formula	space group	system	theory	remark	result
Y2O3	R-3c	(01-12) surface, from the bulk band edges	ML-r2SCAN	-	ionization energy 5.28 eV
amorphous Si69Y27Ca4 oxynitride with 24% N	-	-	ML-r2SCAN+rVV10	a learned potential made the glass	Young's modulus 107 GPa
HfCoRhGa	Amm2	-	ML-PBEsol	-	phonon-limited resistivity at 300 K 36.4 μΩ cm
GeB2F8 (111) surface	C2	-	ML-r2SCAN+rVV10	-	surface energy 0.21 J/m²
SrZr0.25Sn0.75O3/Ba0.5Pb0.5TiO3 interface, (001) orientation, at the in-plane lattice constant of BiAl0.25Sc0.75O3	-	-	an ML model of a dielectric-dependent hybrid + spin-orbit coupling	this method failed a lab check	hole barrier from the first layer into the second -1.60 eV
a-ZrLaO3/GaN heterojunction	-	-	ML-r2SCAN with hybrid band edges	a learned potential made the glass; this method failed a lab check	electron barrier 1.61 eV
hexagonal ScB2 (10-11)/cubic BaZrO3 (100) interface, coincidence cell 2	-	-	ML-r2SCAN+rVV10	this method failed a lab check	work of separation 1.70 J/m²
SnMgAgSe4 (001) surface	Imma	-	ML-r2SCAN	-	surface energy 0.31 J/m²